Machine-learning estimates, not calculations

formula & method & remark & work of separation [J/m^2] \\
\hline
hexagonal Co(0001) with an YPt$_{3}$(100) overlayer & ML-estimated r2SCAN+rVV10 & - & 3.81 \\
LuPd(100) with a Mg(10$\bar{1}$0) overlayer & ML-estimated r2SCAN+rVV10 & - & 2.27 \\
HoHg(100) with a Zr(10$\bar{1}$0) overlayer & ML-estimated r2SCAN+rVV10 & - & 2.84 \\
Ni(111) in contact with Li-terminated γ-LiAlO2-structured LiAlO$_{2}$(101) & ML-estimated r2SCAN+rVV10 & this method failed a lab check: a work of adhesion's change between two substrates & 0.82 \\
TmAu(110) with an AlB$_{2}$(10$\bar{1}$2) overlayer & ML-estimated r2SCAN+rVV10 & - & 2.7 \\
BeSiN$_{2}$(010) with a W$_{5}$Si$_{3}$(100) overlayer & ML-estimated r2SCAN+rVV10 & this method failed a lab check: work of separation & 2.23 \\
MnPt(110) with a TaNi$_{3}$(010) overlayer & ML-estimated r2SCAN+rVV10 & - & 4.31 \\
Al(111) in contact with rock salt-structured KBr(001) & ML-estimated r2SCAN+rVV10 & this method failed a lab check: a work of adhesion's change between two substrates & 0.28 \\
P4/mbm V3B2(110) on Pnnm PtGe2(110) & ML-estimated r2SCAN+rVV10 & - & 3.67 \\
CaMg$_{2}$As$_{2}$(0001) with a TmMg(110) overlayer & ML-estimated r2SCAN+rVV10 & this method failed a lab check: work of separation & 1.27 \\
Pm-3m TmAu(110) on P-3m1 BaMg2Sb2(10-11) & ML-estimated r2SCAN+rVV10 & this method failed a lab check: work of separation & 1.13 \\
TiAl(101) with an Al(110) overlayer & ML-estimated r2SCAN+rVV10 & - & 2.68 \\
I4/m Nb5Se4(110) on Pm-3m MgAu(100) & ML-estimated r2SCAN+rVV10 & - & 1.42 \\
Pm-3m TmAu(110) on P-3m1 PtTe2(0001) & ML-estimated r2SCAN+rVV10 & - & 1.67 \\
SrNbO$_{3}$(010) with a Sc$_{2}$C(0001) overlayer & ML-estimated r2SCAN+rVV10 & - & 2.22 \\
Pt$_{3}$Sn(111) in contact with matlockite-structured LaOCl(001) & ML-estimated r2SCAN+rVV10 & this method failed a lab check: a work of adhesion's change between two substrates & 0.46 \\